Li2MnF4 in P21/c, monoclinic; ML-r2SCAN meta-GGA; vibrational Helmholtz free energy at 100 K 51.9 meV/atom
BaSnS2 in P21/m; ML-r2SCAN+rVV10; vibrational Helmholtz free energy at 100 K 20.6 meV/atom
Hg2KSe6 in C2/m, monoclinic; ML-r2SCAN+rVV10; vibrational Helmholtz free energy at 100 K 9.7 meV/atom
ScTlF6 in P-31c, trigonal; ML-r2SCAN+U; vibrational Helmholtz free energy at 100 K 43.1 meV/atom
AlNi2GePt6 in Cmcm, orthorhombic; ML-r2SCAN meta-GGA; vibrational Helmholtz free energy at 100 K 23.1 meV/atom
BaGeTe3 in P-31m; ML-r2SCAN+rVV10; vibrational Helmholtz free energy at 100 K 6.2 meV/atom
SrP2O6 in P212121, orthorhombic; ML-r2SCAN+U; vibrational Helmholtz free energy at 100 K 92.0 meV/atom
Ca3Cr4W3C6O24 in Ia-3d, cubic; ML-r2SCAN+U; vibrational Helmholtz free energy at 100 K 91.7 meV/atom
AgSmF6 in P-1, triclinic; ML-r2SCAN meta-GGA; vibrational Helmholtz free energy at 100 K 43.4 meV/atom
BaZnS2 in P3m1, trigonal; ML-r2SCAN meta-GGA; vibrational Helmholtz free energy at 100 K 24.1 meV/atom
MnNi2Pd2O8 in R3; ML-r2SCAN+U; vibrational Helmholtz free energy at 100 K 72.3 meV/atom
Rb3OsH7 in P42/mnm, tetragonal; ML-r2SCAN meta-GGA; vibrational Helmholtz free energy at 100 K 126.4 meV/atom
MgP2 in C2/c; ML-r2SCAN meta-GGA; vibrational Helmholtz free energy at 100 K 48.0 meV/atom
Ba3Ce8Eu3O18 in P63mc, hexagonal; ML-r2SCAN meta-GGA; vibrational Helmholtz free energy at 100 K 39.0 meV/atom
La7CeTl24Bi16 in R-3m, rhombohedral; ML-r2SCAN meta-GGA; vibrational Helmholtz free energy at 100 K -4.0 meV/atom
FeCrS2 in Pmmm, orthorhombic; ML-r2SCAN+rVV10; vibrational Helmholtz free energy at 100 K 40.6 meV/atom
Sr3MoO6 in R-3, rhombohedral; ML-r2SCAN meta-GGA; vibrational Helmholtz free energy at 100 K 55.0 meV/atom
RbCoF3 in P4/m, tetragonal; ML-r2SCAN+U; vibrational Helmholtz free energy at 100 K 36.5 meV/atom
Sn3Hg4MoF24 in C2/c, monoclinic; ML-r2SCAN+U; vibrational Helmholtz free energy at 100 K 42.8 meV/atom
VOCl3 in Pc, monoclinic; ML-r2SCAN+rVV10; vibrational Helmholtz free energy at 100 K 42.6 meV/atom
AgBi5Te8 in F-43m, cubic; ML-r2SCAN+rVV10; vibrational Helmholtz free energy at 100 K 0.9 meV/atom
Ba2SrIrN3 in R-3m, rhombohedral; ML-r2SCAN meta-GGA; vibrational Helmholtz free energy at 100 K 37.1 meV/atom
ScSi2 in Fddd, orthorhombic; ML-r2SCAN meta-GGA; vibrational Helmholtz free energy at 100 K 44.7 meV/atom
AgAlSnSe4 in I-4, tetragonal; ML-r2SCAN+rVV10; vibrational Helmholtz free energy at 100 K 21.8 meV/atom